Surrogate-model predictions for possibly hypothetical materials:

With ML-r²SCAN, we obtain for Mg2TaNi3Sb3 (space group Cc) a hole density of states mass of 1.18 m_e.
With ML-r²SCAN, we obtain for MgF2·2H2O (space group C2/m) a hole density of states mass of 8.4 m_e.
With ML-r²SCAN, we obtain for Li4AlLa3O8 (space group R-3m) a hole density of states mass of 4.0 m_e.
Calculations on CsCuPdF5 (space group Imma) with ML-r²SCAN yield a hole density of states mass of 3.63 m_e.
With ML-r²SCAN, we obtain for RbBiMo2O8 (space group P-3) a hole density of states mass of 7.3 m_e.
With ML-r2SCAN+U, we obtain for Rb4AlCr3O8 (space group P2/m) a hole density of states mass of 8.4 m_e.
With ML-r2SCAN+U, we obtain for CaHo2ZnO5 (space group Immm) a hole density of states mass of 2.15 m_e.
With ML-r2SCAN+rVV10, we obtain for C4H10CuAs2O4 (space group C2/m) a hole density of states mass of 10.1 m_e.
With ML-r2SCAN+rVV10, we obtain for LiScZn2S2O2 (space group P-3m1) a hole density of states mass of 2.01 m_e.
With ML-r2SCAN+U, we obtain for CeNiSi2O6 (space group C2/c) a hole density of states mass of 28.4 m_e.
With ML-r2SCAN+U, we obtain for ZnNi2(AsO4)2 (space group R-3) a hole density of states mass of 9.9 m_e.
Calculations on Cs6Rb3Zr2H2I11 (space group P-1) with ML-r2SCAN+rVV10 yield a hole density of states mass of 10.1 m_e.
Calculations on Cs7Ca22P14H9 (space group Pmmn) with ML-r²SCAN yield a hole density of states mass of 6.0 m_e.
With ML-r2SCAN+U, we obtain for CaCu3O4 (space group C2/c) a hole density of states mass of 5.2 m_e.
Calculations on orthorhombic ruthenium sesquisilicide with ML-r²SCAN yield a hole density of states mass of 0.40 m_e.
With ML-r2SCAN+rVV10, we obtain for K2ScPuS4 (space group P2/m) a hole density of states mass of 3.55 m_e.